Na4SrMnAlO7 (P212121)
functional: ML-r2SCAN+U
energy separation to the next conduction band of the same spin: 0.01 eV

MnScInSe₃ (#63)
functional: ML-r2SCAN+rVV10
energy separation to the next conduction band of the same spin: 0.02 eV

KCa2GdCu2S2O12 (C2/c)
functional: ML-r2SCAN meta-GGA
energy separation to the next conduction band of the same spin: 0.01 eV

MgNiPtO4 (Cm)
functional: ML-r2SCAN+U
energy separation to the next conduction band of the same spin: 0.25 eV

NaCu₂CrCl₈ (#2)
functional: ML-r2SCAN+U+rVV10
energy separation to the next conduction band of the same spin: 0.06 eV

K₂Rb₂CaMn₃O₈ (#160)
functional: ML-r2SCAN+U
energy separation to the next conduction band of the same spin: 0.03 eV

Ti₃Al₂V₇O₂₀ (#7)
functional: ML-r2SCAN+U
energy separation to the next conduction band of the same spin: 0.02 eV

CaY2Ga2FeTe8 (P21)
functional: ML-r2SCAN meta-GGA
energy separation to the next conduction band of the same spin: 0.07 eV

NaPuWSe₄(SSe₄) (#82)
functional: ML-r2SCAN meta-GGA
energy separation to the next conduction band of the same spin: 0.02 eV

Rb₂RhNpBr₈ (#10)
functional: ML-r2SCAN+rVV10
energy separation to the next conduction band of the same spin: 0.06 eV

FeTlF₅ (#15)
functional: ML-r2SCAN+U
energy separation to the next conduction band of the same spin: 0.89 eV

C₂₄H₂₄Cl₂MnN₈O₁₀ (#2)
functional: ML-r2SCAN+rVV10
energy separation to the next conduction band of the same spin: 0.10 eV

C16H20Ga4MoN4O20 (I-42m)
functional: ML-r2SCAN+rVV10
energy separation to the next conduction band of the same spin: 0.02 eV

Li3Co3O8 (C2/m)
functional: ML-r2SCAN+U
energy separation to the next conduction band of the same spin: 0.09 eV

Ru₃SeS₅ (#19)
functional: ML-r2SCAN meta-GGA
energy separation to the next conduction band of the same spin: 0.18 eV

PbGeNpN₆ (#163)
functional: ML-r2SCAN meta-GGA
energy separation to the next conduction band of the same spin: 0.03 eV

Cu2BeO3 (Pmmn)
functional: ML-r2SCAN meta-GGA
energy separation to the next conduction band of the same spin: 0.01 eV

Tl₂MnZr₂Se₆ (#12)
functional: ML-r2SCAN+rVV10
energy separation to the next conduction band of the same spin: 0.01 eV

AcMo(BO3)2 (R-3)
functional: ML-r2SCAN+U
energy separation to the next conduction band of the same spin: 0.24 eV

W₅Re₂O₂₂ (#5)
functional: ML-r2SCAN+U
energy separation to the next conduction band of the same spin: 0.04 eV

Li4CrNbO6 (C2)
functional: ML-r2SCAN+U
energy separation to the next conduction band of the same spin: 0.11 eV

NaTi3MnIrO12 (P21)
functional: ML-r2SCAN meta-GGA
energy separation to the next conduction band of the same spin: 0.03 eV

Li2AgOsCl8 (P-1)
functional: ML-r2SCAN+rVV10
energy separation to the next conduction band of the same spin: 0.15 eV

Ra2MnIrO6 (Fm-3m)
functional: ML-r2SCAN+U
energy separation to the next conduction band of the same spin: 0.11 eV